Output of a DFT surrogate for possibly hypothetical materials:

At the ML-r2SCAN meta-GGA level, AgBiCr2O8 (P212121) shows an ion-clamped dielectric constant (r²SCAN) of 5.32. According to ML-r²SCAN with HSE06 band edges, a Mo interstitial in Lu8MgZr5Mo2O26 (No. 9) (remark: further charges may be stable) has a (+/0) thermodynamic transition level above the valence band edge of 2.24 eV.